These calculated values have been blurred a little, so none is exact.

System: Si incorporated on Al or Ga sites at the Al₀.₂₅Ga₀.₇₅As/GaAs(001) heterojunction interface (impurity sheet density 0.78×10¹⁴ cm⁻²); functional: approximate r2SCAN; interface segregation energy with respect to a bulk-like site in Al₀.₂₅Ga₀.₇₅As: about 0.00 eV.
The approximate HSE06 data give the interface segregation energy with respect to a bulk-like site in AlN for arsenic occupying the nitrogen site at the boundary between the AlN layer and the underlying GaN(0001) (impurity sheet density 2.85×10¹⁴ cm⁻²) as about -1.4 eV.
The approximate HSE06 functional places the interface segregation energy with respect to a bulk-like site in In₀.₅Ga₀.₅As for phosphorus occupying the arsenic site at the boundary between the In₀.₅Al₀.₅As layer and the underlying In₀.₅Ga₀.₅As(001) (impurity sheet density 1.44×10¹⁴ cm⁻²) at about -0.1 eV.
The short answer is that the approximate HSE06 interface segregation energy with respect to a bulk-like site in Al₀.₂₅Ga₀.₇₅As for Mn incorporated on Al or Ga sites at the Al₀.₂₅Ga₀.₇₅As/GaAs(001) heterojunction interface (impurity sheet density 1.56×10¹⁴ cm⁻²) is 0.05 eV.
Entry for the Na interstitial at the interface between the Ge layer and the underlying Si₀.₂₅Ge₀.₇₅(001) (impurity sheet density 0.79×10¹⁴ cm⁻²) (remark: the alloy is an ordered stand-in): approximate r2SCAN ΔE_seg (bulk Ge → interface) = about 0.03 eV.
If you need the interface segregation energy with respect to a bulk-like site in In₀.₂₅Ga₀.₇₅As for antimony occupying the arsenic site at the boundary between the In₀.₂₅Ga₀.₇₅As layer and the underlying GaAs(001) (impurity sheet density 1.56×10¹⁴ cm⁻²), approximate HSE06 gives -0.04 eV.
With the approximate r2SCAN functional, the interface segregation energy with respect to a bulk-like site in In₀.₅Al₀.₅As for phosphorus occupying the arsenic site at the boundary between the In₀.₅Al₀.₅As layer and the underlying In₀.₅Ga₀.₅As(001) (impurity sheet density 0.72×10¹⁴ cm⁻²) works out to about 0.03 eV.
